Estimated by a model fitted to DFT

- indium gallium zinc oxide in P2/m, Be_Ga–Re_In pair, ordered alloy structure: ML-hybrid DFT (HSE06) (remark: shallow levels aren't counted) triple donor level (3+/2+) below Ec 1.55 eV
- zinc-blende carborundum, Zn_C–Cu_i pair: estimated hybrid DFT (HSE06) pair binding energy (> 0 is attractive) for neutral defects 2.54 eV
- c-elemental silicon, Ag_Si–In_Si pair: ML-estimated hybrid DFT (HSE06) pair binding energy (> 0 is attractive) for Fermi level in the middle of the gap 0.97 eV
- CuAu-I ordered In0.5Ga0.5As in P-4m2, Te_As–H_i pair, ordered alloy structure: estimated hybrid DFT (HSE06) pair binding energy (> 0 is attractive) for (Te_As–H_i)^0 from Te_As^+ + H_i^+ + 2 e⁻ -0.19 eV
- diamond-cubic germanium, Hf interstitial migration, q = +1: ML-hybrid DFT (HSE06) migration barrier 2.07 eV
- beta-trisilicon tetranitride in P6_3/m, Li_Si–Zr_Si pair: estimated hybrid DFT (HSE06) pair binding energy (> 0 is attractive) for (Li_Si–Zr_Si)^+ from Li_Si^+ + Zr_Si^0 0.8 eV
- α-quartz silicon(IV) oxide in P3_221, Nb_Si–Li_i pair: ML-estimated hybrid DFT (HSE06) (remark: shallow levels aren't counted) donor level (+/0) above Ev 4.59 eV
- anatase titanium(IV) oxide, Re_Ti–O_i pair: estimated hybrid DFT (HSE06) pair binding energy (> 0 is attractive) for (Re_Ti–O_i)^+ from Re_Ti^+ + O_i^0 0.66 eV
- beta-Ga2O3 in C2/m, As on Ga's site next to Mo on Ga's site: estimated hybrid DFT (HSE06) pair binding energy (> 0 is attractive) for neutral defects 0.1 eV
- baddeleyite (zirconium(IV) oxide), Ta_Zr–N_i pair: ML-hybrid DFT (HSE06) pair binding energy (> 0 is attractive) for Fermi level in the middle of the gap 0.42 eV
- wurtzite GaN in P63mc, S on N's site next to interstitial Be: ML-predicted hybrid DFT (HSE06) pair binding energy (> 0 is attractive) for neutral defects -0.38 eV
- alpha-aluminum(III) oxide, Co_i–K_i pair: estimated hybrid DFT (HSE06) (remark: shallow levels aren't counted) donor level (+/0) above Ev 6.51 eV
- rutile germanium(IV) oxide, Pt interstitial migration, q = +1: ML-estimated DFT (r2SCAN) migration barrier 0.76 eV
- monoclinic HfO2 in P21/c, Cd on Hf's site next to Ta on Hf's site: ML-hybrid DFT (HSE06) pair binding energy (> 0 is attractive) for Fermi level in the middle of the gap 0.64 eV
- 2H-MoS2 in P63/mmc, N on S's site next to Sn on Mo's site: estimated hybrid DFT (HSE06) (remark: shallow levels aren't counted) triple acceptor level (2−/3−) below Ec 0.21 eV
- hexagonal boron nitride, C replacing B adjacent to vanadium at an interstitial site: ML-predicted hybrid DFT (HSE06) (remark: shallow levels aren't counted) double donor level (2+/+) below Ec 3.87 eV